Rough figures, taken from calculations and perturbed at random.

The approximate HSE06 result for the (0/-2) transition level above the valence band of the B(Si)-B(Si) complex in c-silicon is -0.09 eV.
We consider Sb substituting for Ge or Si at the Si/Si0.75Ge0.25(001) interface (areal density 1.66 × 10¹⁴ cm⁻²) (remark: the alloy is an ordered stand-in), for which the approximate HSE06 bulk-to-interface segregation energy ΔE_seg (Si0.75Ge0.25 bulk reference) is about 0.0 eV.
The entry for Al on Hf's site next to N on O's site in HfZrO4 (Pc, an ordered alloy) records the approximate r2SCAN E(d = 4.24 Å) − E(nearest pair) for q = -2 (lowest found) as about 0.01 eV.
The segregation energy at the most favorable site that approximate r2SCAN assigns to Ru alloyed with Ga (T = 800 K) is -0.85 eV.
